compound  method  remark  formation energy [eV/atom]
Si0.831N0.169:H glass (35 at.% H, 1.798 g/cc)  ML-r2SCAN+rVV10  a learned potential made the glass  -0.03
Ge–As–Te glass (56 at.% Ge, 34 at.% As and 10 at.% Te)  ML-r2SCAN+rVV10  a learned potential made the glass  0.12